Estimates for ideal, clean interfaces

ML-predicted r2SCAN+rVV10 gives a film of NiAs(10-10) on Y2C(10-14) a W_sep of 2.88 J/m^2.

ML-predicted r2SCAN+rVV10 predicts that a film of V(110) on Ti6Ge5(010) has a W_sep of 4.29 J/m^2.

ML-predicted r2SCAN+rVV10 gives a film of BaSrTi2O6(110) [perovskite (100)] on NaCl(100) a W_sep of 1.09 J/m^2.

ML-predicted r2SCAN+rVV10 gives a film of Pt(100) on ZrSi(010) a W_sep of 5.09 J/m^2.

ML-predicted r2SCAN+rVV10 predicts that a Cu(001) coating on BeO(11−20) (remark: this method failed a lab check: a work of adhesion's change between two substrates) has a W_sep of 0.69 J/m^2.

ML-predicted r2SCAN+rVV10 gives a film of Mo3B2(201) on YSi(010) a W_sep of 2.56 J/m^2.

ML-predicted r2SCAN+rVV10 predicts that a film of TiAl(001) on ScN(100) (remark: this method failed a lab check: work of separation) has a W_sep of 2.55 J/m^2.

ML-predicted r2SCAN+rVV10 predicts that a film of CaTiO3(010) on KTaO3(110) has a W_sep of 0.78 J/m^2.